Estimates from a network trained on simulations for known or invented materials

At the ML-r²SCAN+rVV10 with HSE06 band edges level, a film of Ta4AlC3(0001) on cubic CdSe(100) (remark: this method failed a lab check) shows a ΦBn of 0.2 eV.
According to ML-r²SCAN+rVV10 with HSE06 band edges, a film of Ti3B4(001) on Ba2PbO4(001) (remark: this method failed a lab check) has a ΦBn of -0.4 eV.
According to ML-r²SCAN+rVV10 with HSE06 band edges, a film of Re(10-10) on InTaO4(010) (remark: this method failed a lab check) has a ΦBn of 1.3 eV.
According to ML-r²SCAN+rVV10 with HSE06 band edges, a film of TiH2(101) on ScN(100) (remark: this method failed a lab check) has a ΦBn of -0.1 eV.
According to ML-r²SCAN+rVV10 with HSE06 band edges, a film of TaN(10-10) [P-6m2] on SrCuAs(10-10) (remark: this method failed a lab check) has a ΦBn of 0.8 eV.
At the ML-r²SCAN+rVV10 with HSE06 band edges level, a film of HfB2(0001) on NiF2(110) (remark: this method failed a lab check) shows a ΦBn of 2.5 eV.
According to ML-r²SCAN+rVV10 with HSE06 band edges, a film of Al(110) on Si3O(110) [P-4m2] [diamond structure (100)] (remark: this method failed a lab check) has a ΦBn of 0.3 eV.
At the ML-r²SCAN+rVV10 with HSE06 band edges level, a film of NbRu(101) on ZnGeAs2(101) (remark: this method failed a lab check) shows a ΦBn of 0.7 eV.